# Surrogate-model predictions for possibly hypothetical materials (not first-principles results)

IrSb2Se7 in Cc | ML-r2SCAN+rVV10 | spontaneous magnetization 0.013 T
Ba2TmSbO6 in P21/c | ML-DFT-r2SCAN | intensity of the strongest IR band 1196 km/mol
Cd2FSb5Sr5 in Cmcm | ML-r2SCAN+rVV10 | total DOS at the Fermi energy 0.0428 per eV per atom
Ag2GeO3 in Pcca, at T = 300 K | ML-DFT-r2SCAN | median heat-carrier MFP 4.1 nm
Al2Fe2O12Ti3 in P-1 | ML-r2SCAN+U | mean phonon frequency 412 cm^-1
AlFe6RuZn8 in P4/mmm | ML-DFT-r2SCAN | elastic stiffness constant C11 188 GPa
AsAuK2S4 in P2 | ML-r2SCAN+rVV10 and r2SCAN | largest electromechanical coupling k_t² 1.13 %
AgGeRu2 in Amm2 | ML-DFT-r2SCAN | K 185 GPa